Estimates, from a fitted model

# ML-estimated electron affinity [eV]; ML-estimated bulk modulus [GPa]; ML-estimated Debye temperature Θ_D [K]; ML-estimated formation enthalpy [eV/at.]
SnTe2H5CI3 = 3.99 10.6 128 -0.14
Sc0.8Al0.2F3 = 2.94 75 506 -4.17
H2Se = 2.66 7.9 166 -0.06
AlH5CI3N2 = 2.99 10.2 159 -0.50
Ba3Mn2Tl6Si3S16 = 2.87 30.9 187 -1.11
CsBaF3 = -0.60 36.6 220 -3.64
MgBeZn2Te4 = 3.12 49.5 235 -0.65
KBiC4S4N4 = 3.00 14.2 191 0.05
Be0.75Sr0.25S = 2.70 74 472 -1.50
CH6NSiI3 = 2.98 10.0 158 -0.37
K3Ag3Sb2 = 2.47 21.6 166 -0.33
BaCs2SiSe4 = 1.58 19.0 138 -1.50
EuSc2MoO6 = 3.07 167 500 -3.30
Ba19Si4N18 = 0.88 55 216 -0.98
SrGaF5 = 2.00 53 342 -3.51
CaAlTlO3 = 1.47 75 323 -2.69